## CrTi10VAsTe15(20-1) slab in Pm
ML-r2SCAN results
N adsorption energy (r2SCAN): -1.28 eV